Estimated by a model fitted to DFT

Formula, Functional, Remark, Work of separation [J/m2]
V8N(100) [P42/mnm] on a Mo3Ga(110) [Pm-3n] substrate, surrogate r²SCAN+rVV10, -, 5.7
Pb(111)/MoO3(100) interface, surrogate r²SCAN+rVV10, this method failed a lab check: a work of adhesion's change between two substrates, 0.7
LaTaO4(100) [P21/c] on a Bi2Al4O9(010) [Pbam] substrate, surrogate r²SCAN+rVV10, -, 0.8
Yb(100) [Fm-3m] on a MgCu2(100) [Fd-3m] substrate, surrogate r²SCAN+rVV10, -, 2.1
CaTi2O4(010) [Cmcm] on an In(001) [I4/mmm] substrate, surrogate r²SCAN+rVV10, -, 1.3
Os(0001) [P63/mmc] on a PdCoO2(01-12) [R-3m] substrate, surrogate r²SCAN+rVV10, -, 3.1
VTc(100) [Pm-3m] on a ZnAl2Te4(100) [I-4] substrate, surrogate r²SCAN+rVV10, this method failed a lab check: work of separation, 2
TaB(111) [Cmcm] on a CaGeN2(100) [I-42d] substrate, surrogate r²SCAN+rVV10, this method failed a lab check: work of separation, 3.6
Cmcm NiB(010) on Fm-3m PbSe(100), surrogate r²SCAN+rVV10, this method failed a lab check: work of separation, 1
P6/mmm MgB2(10-11) on P-3m1 SnS2(0001), surrogate r²SCAN+rVV10, this method failed a lab check: work of separation, 1.4
W2C(010) [Pbcn] on a Ti2O(01-11) [P-3m1] substrate, surrogate r²SCAN+rVV10, -, 4.3
ZrN(100) [Fm-3m] on a Bi2Ru2O7(100) [Fd-3m] substrate, surrogate r²SCAN+rVV10, -, 3
Co(0001) [P63/mmc] on a C(100) [Fd-3m] substrate, surrogate r²SCAN+rVV10, this method failed a lab check: work of separation, 5.3
CdP2(110) [Pna21] on a K3P(10-10) [P63/mmc] substrate, surrogate r²SCAN+rVV10, -, 0.9
BiTaO4(010) [Pnna] on a MgPSe3(0001) [R-3] substrate, surrogate r²SCAN+rVV10, -, 0.3
Th(100) [Fm-3m] on a MoC(10-10) [P-6m2] substrate, surrogate r²SCAN+rVV10, -, 3.9
Cu(100) [Fm-3m] on a WN(10-10) [P-6m2] substrate, surrogate r²SCAN+rVV10, -, 2.2
SiO2(10-11) [P3221] on a TlI(010) [Cmcm] substrate, surrogate r²SCAN+rVV10, -, 0.8
Rh(111) [Fm-3m] on a TaB(111) [Cmcm] substrate, surrogate r²SCAN+rVV10, -, 5.4
Li(110)/V2C(111) interface, surrogate r²SCAN+rVV10, "this method has passed no lab check, and failed one on pairs that react", 2.2
ZrAl3(001) [I4/mmm] on a TaNi2(001) [I4/mmm] substrate, surrogate r²SCAN+rVV10, -, 4.4
Pm-3n Mo3Si(100) on P6/mmm LaZn5(11-21), surrogate r²SCAN+rVV10, -, 3.8
Zr3Te(101) [I-4] on a Mg(0001) [P63/mmc] substrate, surrogate r²SCAN+rVV10, -, 1.6
Ba2CaWO6(001) [I4/m] on a LaYO3(100) [Pnma] substrate, surrogate r²SCAN+rVV10, -, 1.3